compound & space group & functional & result \\
\hline
Ce$_6$AuAl$_2$ & P$\bar{6}$2m & ML-r²SCAN & 12 component of the elastic stiffness tensor in Voigt notation 28 GPa \\
KPbAuS2 & P2/c & ML-r²SCAN+rVV10 shifted to the HSE06 gap & lowest photon energy with direct absorption coefficient α$_{dir}$ ≥ 10 μm⁻¹ 3.0 eV \\
Sr$_2$Zn$_{14}$Sb$_8$Ir$_7$Pd$_2$ & P$\bar{4}$m2 & ML-r²SCAN+rVV10 & ρ·λ 26 ×10⁻¹⁶ Ω m² \\
Ba$_2$B$_3$Al & Cm & ML-r²SCAN & unscreened intraband plasma energy 2.5 eV \\